{"compound": "CeInSiS4", "space_group": "P-1", "method": "ML-r2SCAN+rVV10", "hole mass [m_e]": 12}
{"compound": "SrZnTe2O7", "space_group": "Ama2", "system": "neutral O vacancy, O-rich", "method": "ML-r2SCAN", "formation energy [eV]": 2.0}
{"compound": "(100) GaTaTe3 surface", "space_group": "P-421m", "method": "ML-r2SCAN+rVV10", "work function [eV]": 4.7}
{"compound": "film of bcc Mo(100) on tetragonal PrOBr(001)", "method": "ML-r2SCAN+rVV10 with HSE06 band edges", "remark": "this method failed a lab check; 4f levels left out", "electron barrier [eV]": 1.2}
{"compound": "Br2FK", "space_group": "P4/mmm", "method": "ML-r2SCAN+rVV10", "shear modulus [GPa]": 10}
{"compound": "Cd2P2Sr", "space_group": "P-3m1", "method": "ML-r2SCAN and r2SCAN+rVV10", "static dielectric constant": 18}
{"compound": "Cl6K2NaW", "space_group": "P1", "method": "ML-HSE06", "predicted band gap [eV]": 2.9}
{"compound": "KO12V3Zr2", "space_group": "C2/c", "method": "ML-r2SCAN", "predicted band gap [eV]": 3.2}